{"formula": "rhombohedral Br2 Zr1", "sg": "R-3m", "case": "(0001)-oriented surface", "xc": "ML-r2SCAN+rVV10", "ionization energy [eV]": 3.76}
{"formula": "monoclinic La11 O24 Y5", "sg": "C2", "xc": "ML-DFT-r2SCAN", "hole mass [m_e]": 5.6}
{"formula": "triclinic As14 Cs10 I2 Mo1 O3 S1", "sg": "P1", "xc": "ML-r2SCAN+rVV10", "formation energy [eV/atom]": -0.93}
{"formula": "junction between CaxPb1−xGeO3 (x = 0.5) and SrSnxTi1−xO3 (x = 0.25) on SrTiO3(001)", "xc": "an ML model of a dielectric-dependent hybrid + spin-orbit coupling", "remark": "this method failed a lab check", "hole barrier from the first layer into the second [eV]": 0.98}
{"formula": "bilayer TaI2", "xc": "ML-r2SCAN+rVV10", "remark": "this method failed a lab check", "work of separation [J/m²]": 0.255}
{"formula": "HfTe2/ML arsenene junction", "xc": "ML-r2SCAN+rVV10", "unrelaxed work of separation [J/m²]": 0.22}
{"formula": "CdSnAsP", "sg": "I212121", "case": "(001) surface, from the bulk band edges", "xc": "ML-DFT-HSE06", "ionization energy [eV]": 5.29}
{"formula": "monoclinic Ge1 Ra1 S3", "sg": "P2_1/m", "case": "(001)-oriented surface", "xc": "ML-r2SCAN+rVV10", "ionization energy [eV]": 5.34}
{"formula": "a-Mg0.48Si0.38Sr0.14O1.259N0.08", "xc": "ML-DFT-r2SCAN", "remark": "a learned potential made the glass", "estimated gap with tail states [eV]": 3.65}
{"formula": "monolayer GaTe on TiN(110)", "xc": "ML-r2SCAN+rVV10", "unrelaxed work of separation [J/m²]": 1.06}
{"formula": "a-Si0.89Ta0.11O1.028N0.685", "xc": "an ML model of a learned potential", "density [g/cm³]": 3.33}
{"formula": "tetragonal Ge1 Ni5 Sb1", "sg": "P4/mmm", "case": "(211)-oriented surface", "xc": "ML-DFT-r2SCAN", "surface energy [J/m2]": 1.44}